Properties predicted by machine learning for known or invented materials (not first-principles results).

1. tetragonal VCrO4 (I4_1/amd), chromium–vanadium anti-site defect pair, charge: 0: ML-r²SCAN antisite pair formation energy (nearby sites) 2.5 eV
2. tetragonal Co2HfGe2 (I4/mmm), cobalt–germanium anti-site defect pair, charge: 0: ML-r²SCAN antisite pair formation energy (nearby sites) 2.3 eV
3. hexagonal YLiGe2Te5 (P-6), yttrium–lithium anti-site defect pair, charge: 0: ML-r2SCAN+rVV10 antisite pair formation energy (nearby sites) 0.6 eV
4. URuS3 (Pnma), Ru and U on each other's sites, charge: 0: ML-r2SCAN+rVV10 antisite pair formation energy (nearby sites) 3.2 eV